Estimates, from a fitted model

# ML-estimated direct bandgap [electronvolts]
Sr<sub>4</sub>O<sub>3</sub> is 1.23
IrSn<sub>3</sub>P<sub>3</sub> is 1.08
BiISe<sub>0.1</sub>S<sub>0.9</sub> is 1.59
BiO0.7Se0.3I is 1.70
Cs<sub>0.4</sub>Rb<sub>0.6</sub>I is 5.40
KMoO<sub>2</sub> is 2.72
AlWN<sub>3</sub> is 2.95
VAg<sub>3</sub>Se<sub>4</sub> (P-43m) is 1.55